Pt3Te4(0001) deposited on HfSe2(0001) / ML-r²SCAN+rVV10 (remark: this method failed a lab check) / work of separation 0.3 J/m²
a-AsTeSe (atomic ratio As:Te:Se = 23:42:35) / ML-r²SCAN+rVV10 (remark: a learned potential made the glass) / formation energy 0.1 eV/atom